ML-DFT-r2SCAN predicts that KZn2ScSe2S2 in #164 has a D_calc of 3.85 g/cc.
ML-DFT-r2SCAN predicts that Hf3AgC2 in #194 has a D_calc of 12.0 g/cc.
ML-DFT-r2SCAN predicts that ZrTaCu in #129 has a D_calc of 10.6 g/cc.
ML-DFT-r2SCAN predicts that La2VAg4S2O13 in R3 has a D_calc of 5.60 g/cc.
ML-DFT-r2SCAN predicts that Mn15Si10Ni10C6N9 in Pmm2 has a D_calc of 6.07 g/cc.
ML-DFT-r2SCAN predicts that Sr3In7BrCl3 in #45 has a D_calc of 5.03 g/cc.
ML-DFT-r2SCAN gives Al4Zn2Se5O3 in #24 a D_calc of 4.22 g/cc.
ML-DFT-r2SCAN predicts that MoPt4P in P-62m has a D_calc of 16.7 g/cc.